At the ML-r2SCAN+rVV10 level, COH (P212121) shows a predicted direct band gap of 3.49 eV. According to ML-HSEsol, V3Bi3F22 (P1) has a predicted direct band gap of 3.25 eV. At the ML-r2SCAN+U level, Ru2V2Al7LaO18 (R-3m) shows a predicted direct band gap of 0.67 eV. According to ML-DFT-r2SCAN, Sn2OF5 (C2/m) has a predicted direct band gap of 3.01 eV. At the ML-r2SCAN+rVV10 level, RbKS3 (I-4) shows a predicted direct band gap of 1.95 eV. According to ML-DFT-r2SCAN, Np3KRb4O12 (Fdd2) has a predicted direct band gap of 1.04 eV. At the ML-DFT-HSE06 level, Zn4MnS5 (P3m1) shows a predicted direct band gap of 3.37 eV. According to ML-DFT-r2SCAN, NbK3F8 (P63mc) has a predicted direct band gap of 3.72 eV. At the ML-r2SCAN+rVV10 level, SnAsSe (Pnna) shows a predicted direct band gap of 1.55 eV. At the ML-r2SCAN+U level, MgCoTi2O6 (P1) shows a predicted direct band gap of 2.89 eV. At the ML-DFT-HSE06 level, Ir2Fe2Pb8O13 (C2/m) shows a predicted direct band gap of 1.47 eV. At the ML-DFT-r2SCAN level, yttrium oxyhydroxide (YO(OH)) (Pmn21) shows a predicted direct band gap of 5.04 eV. At the ML-DFT-r2SCAN level, FrClF4 (C2/c) shows a predicted direct band gap of 4.25 eV. According to ML-DFT-HSE06, Th2PuCa3N6 (C2/m) has a predicted direct band gap of 1.60 eV. At the ML-DFT-HSE06 level, K4NpO2(WO4)2Cl (P2/c) shows a predicted direct band gap of 3.59 eV. According to ML-r2SCAN+U, Ga3Ag3Te2O12 (Ia-3d) has a predicted direct band gap of 0.95 eV.